BaBiO(PO4) [P-1] was studied in ML-r²SCAN, where its strongest infrared line equals 980 cm-1.